# Approximate values from a learned model for known or invented materials

With ML-DFT-r2SCAN, we obtain for the AlGaN2(0001)–Zr6FeAl2 interface an interface energy of -0.09 J/m².

Calculations on the AlGaN2(0001)–YNi interface with ML-DFT-r2SCAN yield an interface energy of 0.01 J/m².

Calculations on the Ge(111)–Y5Sn3 interface with ML-DFT-r2SCAN yield an interface energy of -0.33 J/m².

Calculations on the BeTe(110)–ZrSi2 interface with ML-DFT-r2SCAN yield an interface energy of 0.56 J/m².